# Properties predicted by machine learning

Tl3Y electrode on amorphous hafnium silicate by ML-DFT (r2SCAN) (remark: a learned potential made the glass; this method failed a lab check) => effective work function (EWF) 3.8 eV
Ba2PdTe2O8 (C2/m) by ML-DFT (r2SCAN) => electron effective mass m* 2.2 mₑ
Zn3InAlN4 (Pnma), interstitial Al by ML-hybrid DFT (HSE06) (remark: further charges may be stable) => E(0/-1) - E_VBM 1.9 eV
BiCuS2 (P1), (001) face, from the bulk band edges by ML-DFT (r2SCAN) => valence band maximum below the vacuum level 5.0 eV